# Values estimated by a neural network for possibly hypothetical materials (not simulated directly)

At the ML-r²SCAN+D3 level, a-GaSeS (atomic ratio Ga:Se:S = 16:62:22) (remark: a learned potential made the glass) shows a formation energy per atom of -0.2 eV atom⁻¹. According to ML-r2SCAN meta-GGA, a-La–Si–O–N (34.2 at.% La, 7 at.% Si, 45.9 at.% O and 12.9 at.% N) (remark: a learned potential made the glass) has a formation energy per atom of -2.9 eV atom⁻¹.